Crystal & Functional & Remark & ΔE$_{form}$ [eV per atom] \\
\hline
amorphous Hf61Ta22Nb17 oxide & ML-r2SCAN+rVV10 & a learned potential made the glass & -3.41 \\
non-crystalline Mg$_{0.19}$Sb$_{0.12}$Se$_{0.69}$ & ML-r2SCAN+rVV10 & a learned potential made the glass & -0.43 \\
amorphous Hf47In47Sn6 oxide & ML-r2SCAN+rVV10 & a learned potential made the glass & -2.74 \\
amorphous Co39B38Zr23 & ML-r2SCAN & a learned potential made the glass & -0.29 \\
non-crystalline Al$_{0.4}$Hf$_{0.3}$Zr$_{0.3}$O$_{1.8}$ & ML-r2SCAN+rVV10 & a learned potential made the glass & -3.53 \\
amorphous Co52Fe28B20 & ML-r2SCAN & a learned potential made the glass & 0.01 \\
non-crystalline silicon yttrium hafnium oxynitride (Y/(Si+Y+Hf) = 0.15, Hf/(Si+Y+Hf) = 0.06, N/(N+O) = 0.32) & ML-r2SCAN+rVV10 & a learned potential made the glass & -2.46 \\
amorphous Ge37Sn8Hf25Se30 & ML-r2SCAN+rVV10 & a learned potential made the glass & -0.55 \\
non-crystalline Hf$_{0.39}$Zr$_{0.36}$Al$_{0.15}$Ta$_{0.1}$O$_{1.98}$ & ML-r2SCAN+rVV10 & a learned potential made the glass & -3.56 \\
non-crystalline Ti$_{0.43}$Ga$_{0.38}$W$_{0.19}$O$_2$ & ML-r2SCAN+rVV10 & a learned potential made the glass & -2.58 \\
amorphous Sb25Ge15Te60 & ML-r2SCAN+rVV10 & a learned potential made the glass & 0.03 \\
non-crystalline Y$_{0.97}$Si$_{0.03}$O$_{1.52}$ & ML-r2SCAN+rVV10 & a learned potential made the glass & -3.77 \\
a-Ta$_{0.61}$Au$_{0.3}$Ti$_{0.09}$ & ML-r2SCAN & a learned potential made the glass & 0.04 \\
non-crystalline Sn$_{0.54}$Sb$_{0.26}$P$_{0.2}$ & ML-r2SCAN+rVV10 & a learned potential made the glass & 0.10 \\
non-crystalline Al$_{0.79}$Ti$_{0.21}$O$_{1.6}$ & ML-r2SCAN+rVV10 & a learned potential made the glass & -3.25 \\
amorphous Co62Sc22Hf16 oxide & ML-r2SCAN+rVV10 & a learned potential made the glass & -2.61 \\
non-crystalline Hf$_{0.44}$Nb$_{0.33}$Al$_{0.16}$Si$_{0.07}$O$_{2.08}$ & ML-r2SCAN+rVV10 & a learned potential made the glass & -3.28 \\
non-crystalline Zr$_{0.71}$Al$_{0.29}$O$_{1.86}$ & ML-r2SCAN+rVV10 & a learned potential made the glass & -3.55 \\
non-crystalline Ge$_{0.17}$Sb$_{0.12}$Te$_{0.51}$Se$_{0.2}$ & ML-r2SCAN+rVV10 & a learned potential made the glass & -0.02 \\
non-crystalline In$_{0.16}$Te$_{0.68}$Se$_{0.16}$ & ML-r2SCAN+rVV10 & a learned potential made the glass & -0.10 \\
non-crystalline Hf$_{0.58}$Al$_{0.28}$Ge$_{0.14}$O$_{1.86}$ & ML-r2SCAN+rVV10 & a learned potential made the glass & -3.31 \\
amorphous Ti75C25 at 1.830 g/cm³ & ML-r2SCAN+rVV10 & a learned potential made the glass & -0.24 \\
non-crystalline Si$_{0.25}$Se$_{0.47}$S$_{0.28}$ & ML-r2SCAN+rVV10 & a learned potential made the glass & -0.39 \\
amorphous Zr67In17Mo16 oxide & ML-r2SCAN+rVV10 & a learned potential made the glass & -3.14 \\
non-crystalline In$_{0.54}$Te$_{0.32}$Ga$_{0.14}$O$_{1.66}$ & ML-r2SCAN+rVV10 & a learned potential made the glass & -1.67 \\
non-crystalline Hf$_{0.71}$Zr$_{0.14}$Si$_{0.09}$Lu$_{0.06}$O$_{1.97}$ & ML-r2SCAN+rVV10 & a learned potential made the glass & -3.66 \\
non-crystalline Ge$_{0.24}$Si$_{0.15}$Se$_{0.61}$ & ML-r2SCAN+rVV10 & a learned potential made the glass & -0.27 \\
non-crystalline Ag$_{0.2}$Ge$_{0.15}$Te$_{0.5}$S$_{0.15}$ & ML-r2SCAN+rVV10 & a learned potential made the glass & 0.01 \\
a-Fe$_{0.73}$Co$_{0.07}$B$_{0.2}$ & ML-r2SCAN & a learned potential made the glass & 0.02 \\
non-crystalline Ge$_{0.48}$Te$_{0.38}$Se$_{0.14}$ & ML-r2SCAN+rVV10 & a learned potential made the glass & 0.02 \\
non-crystalline silicon-carbon-nitrogen-hydrogen (17 at.% Si, 19 at.% C, 10 at.% N and 54 at.% H, mass density 2.481 g cm⁻³) & ML-r2SCAN+rVV10 & a learned potential made the glass & -0.14 \\
non-crystalline P$_{0.21}$Te$_{0.23}$Se$_{0.56}$ & ML-r2SCAN+rVV10 & a learned potential made the glass & 0.05 \\